{"formula": "V3Hf in contact with a-SiO2", "xc": "ML-r2SCAN", "remark": "a learned potential made the glass; this method failed a lab check", "effective work function [eV]": 3.73}
{"formula": "largely disordered SbZr in contact with a-Al2O3, with 4.5 interfacial O atoms per nm²", "xc": "ML-r2SCAN", "remark": "a learned potential made the glass; this method failed a lab check", "effective work function [eV]": 4.09}
{"formula": "MoRe on amorphous HfSiO4", "xc": "ML-r2SCAN", "remark": "a learned potential made the glass; this method failed a lab check", "effective work function [eV]": 4.19}
{"formula": "Zr3Zn in contact with a-ZrO2", "xc": "ML-r2SCAN", "remark": "a learned potential made the glass; this method failed a lab check", "effective work function [eV]": 3.72}